Surrogate-model predictions

With estimated r²SCAN+rVV10, we obtain for P63/mmc Mg(10-10) on P-6m2 NbN(10-10) a work of separation of 1.71 J/m².
Calculations on B2 YAg(110) on cubic Mo$_3$Ge(110) with estimated r²SCAN+rVV10 yield a work of separation of 3.2 J/m².
Calculations on palmierite-type Sr$_3$V$_2$O$_8$(0001) on cubic GaP(110) with estimated r²SCAN+rVV10 yield a work of separation of 0.43 J/m².
Calculations on rock-salt PaN(111) on cubic PtAl(111) with estimated r²SCAN+rVV10 yield a work of separation of 4.44 J/m².
Calculations on tetragonal ZrAl$_3$(001) on cubic Rb$_2$Se(111) with estimated r²SCAN+rVV10 (remark: this method failed a lab check: work of separation) yield a work of separation of 0.29 J/m².
With estimated r²SCAN+rVV10, we obtain for orthorhombic VB(111) on rhombohedral RbDyO$_2$(10$\bar{1}$1) (remark: this method failed a lab check: work of separation) a work of separation of 0.68 J/m².
With estimated r²SCAN+rVV10, we obtain for Fd-3m YNi2(111) on R-3m Sb2Te2Se(0001) (remark: this method failed a lab check: work of separation) a work of separation of 1.76 J/m².
With estimated r²SCAN+rVV10, we obtain for TaN(10$\bar{1}$0) (P$\bar{6}$2m) on rhombohedral ZnTiO$_3$(0001) (remark: this method failed a lab check: work of separation) a work of separation of 2.81 J/m².
With estimated r²SCAN+rVV10, we obtain for a Pt$_3$Sn(111) coating on Sc-terminated ScB$_2$(0001) (remark: this method has passed no lab check, and failed one on pairs that react) a work of separation of 4.34 J/m².
With estimated r²SCAN+rVV10, we obtain for CrB-type TaB(111) on hexagonal Ho(10$\bar{1}$0) a work of separation of 3.58 J/m².
With estimated r²SCAN+rVV10, we obtain for tetragonal NbPd$_3$(112) on fcc Pt(100) a work of separation of 4.69 J/m².
With estimated r²SCAN+rVV10, we obtain for cubic ZrRh$_3$(111) on orthorhombic BaCO$_3$(001) (remark: this method failed a lab check: work of separation) a work of separation of 0.69 J/m².
Calculations on CuAu(101) on WB(112) (α-MoB structure) with estimated r²SCAN+rVV10 (remark: this method has passed no lab check, and failed one on pairs that react) yield a work of separation of 3 J/m².
With estimated r²SCAN+rVV10, we obtain for Pnma PdGe(101) on I4/mmm Ba2HfS4(001) (remark: this method failed a lab check: work of separation) a work of separation of 0.86 J/m².
With estimated r²SCAN+rVV10, we obtain for Fd-3m PrPt2(100) on Fm-3m La(100) a work of separation of 3.03 J/m².
With estimated r²SCAN+rVV10, we obtain for hexagonal Co(0001) on monoclinic CuAl(10$\bar{1}$) a work of separation of 3.28 J/m².
Calculations on cubic RuAl(100) on cubic CdTe(100) with estimated r²SCAN+rVV10 (remark: this method failed a lab check: work of separation) yield a work of separation of 2.72 J/m².
Calculations on zircon-type TaBO$_4$(110) on zircon-type NbBO$_4$(110) with estimated r²SCAN+rVV10 yield a work of separation of 1.24 J/m².
Calculations on Fm-3m Cs2GeF6(111) on R-3m GeSb2Te4(0001) with estimated r²SCAN+rVV10 yield a work of separation of 0.17 J/m².
Calculations on tetragonal TiGa$_3$(112) on rhombohedral Al$_2$O$_3$(11$\bar{2}$3) with estimated r²SCAN+rVV10 (remark: this method failed a lab check: work of separation) yield a work of separation of 1.33 J/m².
With estimated r²SCAN+rVV10, we obtain for trigonal TiSe$_2$(0001) on NaCl-type LaBi(100) a work of separation of 0.76 J/m².
With estimated r²SCAN+rVV10, we obtain for α-Al(100) on tetragonal MoO$_2$(001) a work of separation of 1.94 J/m².
Calculations on tetragonal Ta$_2$Ni(110) on monoclinic Al$_2$O$_3$(100) with estimated r²SCAN+rVV10 (remark: this method failed a lab check: work of separation) yield a work of separation of 1.34 J/m².
With estimated r²SCAN+rVV10, we obtain for P63/mmc Ti3Al(20-21) on P-3m1 Ta2C(0001) a work of separation of 4.95 J/m².